Machine-learning estimates, not calculations

{"formula": "TiAl₃(001) deposited on YSe(100)", "xc": "estimated r2SCAN+rVV10", "work of separation [J/m²]": 1.56}
{"formula": "VH₂(111) deposited on Ba₃Nb₂O₈(0001)", "xc": "estimated r2SCAN+rVV10", "remark": "this method failed a lab check: work of separation", "work of separation [J/m²]": 0.38}